Surrogate-model predictions

interface between In (101) and B-ended YB2 (0001) by ML-r2SCAN+rVV10 (remark: this method has passed no lab check, and failed one on pairs that react) => reversible work per unit area to separate the interface into two free surfaces 2.43 J/m^2